Values estimated by a neural network (not first-principles results)

- orthorhombic CaS4Sc2(100) surface [Pnma, orthorhombic]: ML-r2SCAN specific surface energy 0.68 J/m2
- monoclinic P3SbSn2Te2 [C2, monoclinic]: ML-r2SCAN total (electronic + ionic) dielectric constant 17.4
- orthorhombic perovskite scandium chromite: ML-GW (G0W0 from r2SCAN) predicted band gap Eg 3.79 eV
- baghdadite (Ca3O9Si2Zr), point defect Pm_Ca: ML-r2SCAN with HSE06 band edges (remark: further charges may be stable; 4f levels left out) (1+/0) defect level above the top of the valence band 5.31 eV
- cubic ScAl3(111) on cubic ZnS(110): ML-r2SCAN+rVV10 with HSE06 band edges (remark: this method failed a lab check) barrier height ΦBn 1.13 eV
- glassy Ni0.79N0.21: ML-r2SCAN (remark: a learned potential made the glass) energy of formation 0.16 eV atom⁻¹
- NaLiCaI4 [P2/m]: ML-HSE06 high-frequency dielectric constant ε∞ 3.38
- triclinic KLaO4Si [P1, triclinic]: ML-HSE06 high-frequency dielectric constant ε∞ 2.98
- tetragonal AuGaHf4 [P4/mcc, tetragonal]: ML-r2SCAN plasma frequency 3.07 eV
- Ir2Si/CdTe(001) Schottky contact: ML-r2SCAN interfacial energy γ 1.18 J/m2
- tetragonal NbNi9Sn2 [P4/mmm, tetragonal]: ML-r2SCAN predicted band gap Eg 0.00 eV
- tetragonal Al7La2Pd [P-4m2, tetragonal]: ML-r2SCAN predicted band gap Eg 0.00 eV
- glassy In0.61Ta0.39O1.89: ML-r2SCAN (remark: a learned potential made the glass) ε(0) 17.9
- TaVPdSe2S4 [Cmcm]: ML-HSE06 predicted band gap Eg 0.00 eV
- ScH2/CdTe(001) Schottky contact: ML-r2SCAN interfacial energy γ 0.02 J/m2
- Ca2Mg2ZnCd3O8 [P1], at 300 K: ML-r2SCAN lattice thermal conductivity κl in the absence of isotopic disorder 5.0 W/m·K